ML estimates for known or invented materials (not simulated directly):

ML-HSE run on orthorhombic FLaO4W (Pnma) finished: electronic permittivity = 3.2
ML-r2SCAN with HSE06 band edges run on AgMgGe2O6 (C2/c), interstitial O (remark: further charges may be stable) finished: transition level above valence band (0/-1) = 1.7 eV
ML-r²SCAN run on Ag3Sn/Si(001) interface finished: interface energy = 0.9 J/m²
ML-r²SCAN run on crystalline Nb3Ru on amorphous HfSiO4 (remark: a learned potential made the glass; this method failed a lab check) finished: effective work function = 4.2 eV
ML-r2SCAN+rVV10 run on bilayer GaSiS (remark: this method failed a lab check) finished: work of separation = 0.25 J/m²
ML-RPBE run on tetragonal CuGaRh2(211) surface (I4/mmm) finished: adsorption energy of N by RPBE = 0.1 eV
ML-r2SCAN+rVV10 run on bilayer VSSe3 (remark: this method failed a lab check) finished: work of separation = 0.30 J/m²
ML-r2SCAN with HSE06's shift run on amorphous Zn38Ge34Ni16Ga12 oxide (remark: a learned potential made the glass; this method failed a lab check) finished: estimated Tauc gap = 3.3 eV
ML-r2SCAN+rVV10 with HSE06 band edges run on P63/mmc MoTe2(0001) covered by Cmc21 Rb2S3(110) finished: valence offset (film less substrate) = 0.3 eV
ML-HSE06+SOC run on Zn0.75Mg0.25Se/Al0.0625Ga0.9375As0.875P0.125 on InP(001) (remark: this method failed a lab check) finished: electron barrier from the first layer into the second = -0.3 eV
ML-DD-RSH-CAM run on tetragonal AlBaFO4Sr2 (I4/mcm), Ge_Al (remark: further charges may be stable) finished: transition level above valence band (+1/0) = 6.0 eV
ML-r²SCAN run on RhSnS (P21/c) finished: mean lattice thermal conductivity with one isotope of each element at 300 K by the Boltzmann equation in r2SCAN = 15 W/(m K)